Values estimated by a neural network for known or invented materials.

When NbO on ZnTe(110) is calculated with ML-r2SCAN with HSE06 band edges (remark: this method failed a lab check), the electron barrier is 1.3 eV.

When a TiCo3/SiGe(110) Schottky junction is calculated with ML-r2SCAN with HSE06 band edges (remark: this method failed a lab check), the electron barrier is 0.6 eV.

We ran ML-r2SCAN+rVV10 with HSE06 band edges on a Se vacancy in W2Se3S (P-6m2, No. 187) (defect formation energy minimized over growth conditions) (remark: further charges may be stable) and found that its formation energy with Fermi level in mid gap is 2.1 eV.

When Cu on Ge(110) is calculated with ML-r2SCAN with HSE06 band edges (remark: this method failed a lab check), the electron barrier is 0.5 eV.